Estimates for ideal, clean interfaces

## platinum digermanide (101)/AuSn (10-11)
ML-estimated r²SCAN+rVV10 results
work of separation: 1.64 J/m²